Machine-learning estimates, not calculations

Ba2ZnSb2(010) [Ibam] with a GaF3(10-14) [R-3c] overlayer was studied in surrogate r²SCAN+rVV10, where its ideal work of separation (W_sep) equals 0.87 J m-2.
P63/mmc Pm(0001) on Pnma Ru2Si(001) was studied in surrogate r²SCAN+rVV10, where its ideal work of separation (W_sep) equals 3.71 J m-2.
Within surrogate r²SCAN+rVV10, RuAl(100) [Pm-3m] with a Tc(10-10) [P63/mmc] overlayer is found to have an ideal work of separation (W_sep) of 5.34 J m-2.
Cmcm InVO4(010) on I4/mmm Bi2O2Se(112) was studied in surrogate r²SCAN+rVV10, where its ideal work of separation (W_sep) equals 1.11 J m-2.
BaMgF4(010) [Cmc21] with a LaCuOS(102) [P4/nmm] overlayer was studied in surrogate r²SCAN+rVV10, where its ideal work of separation (W_sep) equals 0.75 J m-2.
Within surrogate r²SCAN+rVV10, AlInP2(001) [P-4m2] [zincblende (100)] with a BaZrO3(100) [Pm-3m] overlayer is found to have an ideal work of separation (W_sep) of 1.25 J m-2.
Os(0001) [P63/mmc] with a Ho(0001) [P63/mmc] overlayer was studied in surrogate r²SCAN+rVV10, where its ideal work of separation (W_sep) equals 4.33 J m-2.
Within surrogate r²SCAN+rVV10, InSb(100) [F-43m] with a SrNb4O6(001) [P4/mmm] overlayer (remark: this method failed a lab check: work of separation) is found to have an ideal work of separation (W_sep) of 0.95 J m-2.
FeP2(010) [Pnnm] with a Ca3SnO(110) [Pm-3m] overlayer was studied in surrogate r²SCAN+rVV10, where its ideal work of separation (W_sep) equals 1.42 J m-2.
Within surrogate r²SCAN+rVV10, P63/mmc MoS2(0001) on Pnma YScO3(100) is found to have an ideal work of separation (W_sep) of 0.43 J m-2.
Within surrogate r²SCAN+rVV10, P-3m1 SrZn2P2(0001) on Cmcm Ta3N5(001) is found to have an ideal work of separation (W_sep) of 1.41 J m-2.
Within surrogate r²SCAN+rVV10, Hf3Si2(111) [P4/mbm] with a Cu(100) [Fm-3m] overlayer is found to have an ideal work of separation (W_sep) of 3.34 J m-2.